A fitted model's guesses for real and hypothetical materials (not simulated directly).

Calculations on V4InGaN2 (P-6m2) with ML-r2SCAN meta-GGA yield an interband ε2 (1.5 eV) of 24.
With ML-r2SCAN meta-GGA, we obtain for Pd6OsAu5 (Cmmm, orthorhombic) an interband ε2 (1.5 eV) of 36.
Calculations on Pd5Bi (Pmmn) with ML-r2SCAN meta-GGA yield an interband ε2 (1.5 eV) of 31.
Calculations on Cu2PtB2 (Immm) with ML-r2SCAN meta-GGA yield an interband ε2 (1.5 eV) of 18.
Calculations on TaCoB2 (Pnma) with ML-r2SCAN meta-GGA yield an interband ε2 (1.5 eV) of 29.
With ML-r2SCAN meta-GGA, we obtain for Mn4Zn5 (Pbam, orthorhombic) an interband ε2 (1.5 eV) of 24.
Calculations on PtGe3 (Im-3) with ML-r2SCAN meta-GGA yield an interband ε2 (1.5 eV) of 25.
Calculations on Zr2Zn3Sn (Fmmm, orthorhombic) with ML-r2SCAN meta-GGA yield an interband ε2 (1.5 eV) of 23.
Calculations on Ca2Rh5Sr4 (Fmmm, orthorhombic) with ML-r2SCAN meta-GGA yield an interband ε2 (1.5 eV) of 17.
With ML-r2SCAN meta-GGA, we obtain for BaMgSc12CdNi2 (I4/mmm, tetragonal) an interband ε2 (1.5 eV) of 23.
Calculations on TmOsB2 (Pnma, orthorhombic) with ML-r2SCAN meta-GGA yield an interband ε2 (1.5 eV) of 20.
With ML-r2SCAN meta-GGA, we obtain for Dy2Ga2In (P4/mbm, tetragonal) an interband ε2 (1.5 eV) of 25.
Calculations on SrPtZr (P213, cubic) with ML-r2SCAN meta-GGA yield an interband ε2 (1.5 eV) of 16.
Calculations on MoAl6 (Cmcm) with ML-r2SCAN meta-GGA yield an interband ε2 (1.5 eV) of 24.
With ML-r2SCAN meta-GGA, we obtain for Sc3Cu2Ag (P4/mmm, tetragonal) an interband ε2 (1.5 eV) of 7.
Calculations on HfTa2CuAs4 (P4/nmm, tetragonal) with ML-r2SCAN meta-GGA yield an interband ε2 (1.5 eV) of 23.